Properties predicted by machine learning (not first-principles results):

## amorphous SiO2–HfO2 dielectric stack incorporating a layer of P–Sc–O with cation fractions of 50% P and 50% Sc
ML-r2SCAN meta-GGA results
remark: a learned potential made the glass; this method failed a lab check; the HfO2 is largely crystalline
threshold shift: -0.28 V

## Th3MnSi5 (P-62m), (11-21) surface
ML-RPBE results
adsorption energy of H by RPBE: -0.4 eV

## Nd3Cd6Si2Ge4 (P-4)
ML-r2SCAN meta-GGA results
bulk modulus: 70 GPa

## BaNiB2O5 (P21/c), (001) surface, from the bulk band edges
ML-HSE06 hybrid DFT results
ionization potential: 6.2 eV

## Zn15Cr2W3N20(110) (No. 9), from the bulk band edges
ML-r2SCAN meta-GGA results
ionization potential: 5.3 eV

## stack of two InAuS3 monolayers
ML-r2SCAN+rVV10 results
remark: this method failed a lab check
work of separation: 0.30 J/m²

## Ta3CuO(010) (No. 63)
ML-RPBE results
adsorption energy of H by RPBE: -0.7 eV

## 1L-GaTe/Rh (100) interface
ML-r2SCAN+rVV10 with HSE06 band edges results
remark: this method failed a lab check
electron barrier: 0.9 eV

## 1L-antimonene/IrO2 (110) interface
ML-r2SCAN+rVV10 results
unrelaxed work of separation: 2.4 J/m²

## disilver dichromate (No. 12)
ML-r2SCAN meta-GGA results
formation energy: -1.4 eV per atom

## Ti2AlC/Ga2AsSb (110) Schottky junction
ML-r2SCAN meta-GGA results
interface energy: -0.1 J/m²

## Cu2Sb/β-Ga2O3 (-201) Schottky junction
ML-r2SCAN with HSE06 band edges results
remark: this method failed a lab check
electron barrier: 0.8 eV

## SrInAlSiAs4(100) (No. 82)
ML-r2SCAN meta-GGA results
ionization potential: 4.9 eV

## ZrAu2RhB (No. 123)
ML-r2SCAN meta-GGA results
plasma frequency: 2.7 eV

## P4/nmm PbClF(001) on R-3m NaScO2(10-14)
ML-r2SCAN+rVV10 with HSE06 band edges results
valence offset (film less substrate): -1.4 eV

## BeZnGa2AsSe4 (P-1)
ML-r2SCAN+rVV10 results
shear modulus: 26 GPa

## junction between YxBi1−xInO3 (x = 0.5) and Sr0.5Pb0.5Sn0.75Ge0.25O3 on a (001) SrTiO3 substrate
an ML model of a dielectric-dependent hybrid + SOC results
remark: this method failed a lab check
electron barrier from the first layer into the second: -1.7 eV

## Mg(NH2)F(110) (No. 25), from the bulk band edges
ML-HSE06 hybrid DFT results
ionization potential: 6.2 eV

## Ra3Sr2Tc20As10 (No. 65)
ML-r2SCAN meta-GGA results
estimated band gap: 0.0 eV

## CaY2Sc4Si2S14 (No. 143)
ML-r2SCAN meta-GGA results
shear modulus: 30 GPa

## Hg3As4O12Cl2 (No. 2)
ML-r2SCAN+rVV10 results
bulk modulus: 53 GPa

## LaTi2Pd (Cmcm)
ML-r2SCAN, from the Fermi surface results
mean plasma frequency: 2.7 eV

## Pd3Ta gate on a-HfO2
ML-r2SCAN meta-GGA results
remark: a learned potential made the glass; this method failed a lab check
effective work function: 4.3 eV

## LaScO3/SrHfO3 on SrTiO3(001)
an ML model of a dielectric-dependent hybrid + SOC results
remark: this method failed a lab check
hole barrier from the first layer into the second: 0.6 eV